Surrogate-model predictions

## NdS(100)/MoSi$_2$(110) junction
ML-estimated r2SCAN+rVV10 results
work of separation: 1.76 J/m²

## Fm-3m Au(110) on P21/c Pb2O3(10-1)
ML-estimated r2SCAN+rVV10 results
remark: this method failed a lab check: work of separation
work of separation: 1.16 J/m²

## W$_5$Si$_3$(110)/Ta(110) junction
ML-estimated r2SCAN+rVV10 results
work of separation: 5.01 J/m²

## Ti(10$\bar{1}$1)/YAlO$_3$(100) junction
ML-estimated r2SCAN+rVV10 results
remark: this method failed a lab check: work of separation
work of separation: 2.62 J/m²

## PdCu$_3$(110)/Nb$_3$Ge(110) junction
ML-estimated r2SCAN+rVV10 results
work of separation: 4.4 J/m²

## Ir$_2$P(111)/Nb$_4$O$_5$(201) junction
ML-estimated r2SCAN+rVV10 results
work of separation: 2.43 J/m²

## R-3m RbLaS2(0001) on R-3m KErTe2(0001)
ML-estimated r2SCAN+rVV10 results
work of separation: 1.03 J/m²

## Pt$_3$Ge(101)/BaO(100) junction
ML-estimated r2SCAN+rVV10 results
remark: this method failed a lab check: work of separation
work of separation: 1.19 J/m²

## C2/m Nb6C5(021) on P63/mcm Hf5Al3N(0001)
ML-estimated r2SCAN+rVV10 results
work of separation: 3.87 J/m²

## Fd-3m SrPd2(111) on Ccce AuSn4(010)
ML-estimated r2SCAN+rVV10 results
work of separation: 1.96 J/m²

## RbHoS$_2$(0001)/Ba$_2$ZnN$_2$(110) junction
ML-estimated r2SCAN+rVV10 results
work of separation: 0.31 J/m²

## Pnma SrZrO3(010) on I-4 Cu2ZnSnSe4(100)
ML-estimated r2SCAN+rVV10 results
work of separation: 0.51 J/m²

## Aem2 Ta3S2(010) on F-43m GaP(110)
ML-estimated r2SCAN+rVV10 results
remark: this method failed a lab check: work of separation
work of separation: 0.27 J/m²

## Pnma IrSi(011) on P4/nmm PbClF(001)
ML-estimated r2SCAN+rVV10 results
remark: this method failed a lab check: work of separation
work of separation: 0.41 J/m²

## LaCuO$_3$(11$\bar{2}$0)/Ca$_2$AsI(10$\bar{1}$4) junction
ML-estimated r2SCAN+rVV10 results
remark: this method failed a lab check: work of separation
work of separation: 1.71 J/m²

## P63/mmc Co(0001) on I4/mmm WSi2(110)
ML-estimated r2SCAN+rVV10 results
work of separation: 4.43 J/m²

## ScAl$_3$(111)/HfIr$_3$(110) junction
ML-estimated r2SCAN+rVV10 results
work of separation: 4.98 J/m²

## TiNiSn(110)/Bi$_2$O$_2$Te(103) junction
ML-estimated r2SCAN+rVV10 results
work of separation: 1.86 J/m²

## Be(0001) on TiN(110) (rock salt structure)
ML-estimated r2SCAN+rVV10 results
remark: this method has passed no lab check, and failed one on pairs that react
work of separation: 2.86 J/m²

## Ta$_2$C(01$\bar{1}$1)/BaNb$_7$O$_9$(001) junction
ML-estimated r2SCAN+rVV10 results
work of separation: 1.95 J/m²

## Ir(110)/RbF(100) junction
ML-estimated r2SCAN+rVV10 results
remark: this method failed a lab check: work of separation
work of separation: 0.71 J/m²

## Pm-3m SrMg(111) on Pm-3m TiRe(111)
ML-estimated r2SCAN+rVV10 results
work of separation: 2.92 J/m²

## Ta(110) deposited on CoSi(001)
ML-estimated r2SCAN+rVV10 results
remark: this method has passed no lab check, and failed one on pairs that react
work of separation: 4.6 J/m²

## CaSnF$_6$(11$\bar{2}$0)/YPO$_4$(110) junction
ML-estimated r2SCAN+rVV10 results
work of separation: 1.06 J/m²